Estimates, from a fitted model

Columns: ML-estimated Debye temperature [K]; ML-estimated volume per atom V₀ [Å³/atom]; ML-estimated formation enthalpy [eV/atom]
Ce0.75La0.25 (Fm-3m): 131, 34.6, -0.07
FeGaCe: 238, 19.54, -0.44
Sc3Rh0.8Ga0.2: 282, 20.9, -0.60
ZnCa₃N₂O: 486, 15.43, -1.52
Os₉AlLa₂: 234, 17.12, -0.06
cubic CoCrNb₂ (Im3̄m, cubic): 384, 14.67, -0.07
ORh₄: 353, 12.87, -0.18
ZnP: 380, 17.48, -0.30
Pd₃Tl₂: 198, 17.78, -0.30
PdCo₂: 389, 12.40, -0.02
tetragonal CeSi₂Ni₂C (P4/mmm, tetragonal): 428, 14.15, -0.63
Nb₀.₁Au₀.₉: 154, 16.84, -0.03
tetragonal PdCaSBr (P4/nmm, tetragonal): 206, 23.5, -1.46
Sn₂Mg: 203, 25.5, -0.14
BeZr₂: 355, 18.46, -0.14
SnSc₂O: 370, 17.56, -2.05
Sr3Mg0.1Ni0.9PdO6: 394, 13.40, -2.22
orthorhombic Lu₃Er₂Si₂ (Immm, orthorhombic): 243, 24.5, -0.65
BeP13: 380, 20.3, -0.12
Pd₇Sn₄As₆: 228, 18.19, -0.42
tetragonal LaSc₀.₃Ba₀.₇NiO₄ (I4/mmm, tetragonal): 383, 13.36, -2.81
Al₁.₁Co₀.₉: 596, 12.66, -0.50
La₀.₈Nd₀.₂Cu₀.₄Te₂: 210, 29.4, -1.37
CoAgSe2: 207, 18.99, -0.29
NiTeSe: 233, 20.0, -0.27
PMg2Al20: 450, 17.43, -0.11
Zn₅Ge₂As₆: 305, 21.3, -0.23
LiNi₂Se₂: 236, 16.53, -0.56
LuMn2 (P63/mmc): 298, 16.78, -0.15
Rh₂Pt₁₆Ti₃Y₉: 248, 18.35, -1.06
Ru₂Co: 488, 12.79, 0.07
RuS₁.₈₉O₀.₀₃: 543, 14.60, -0.70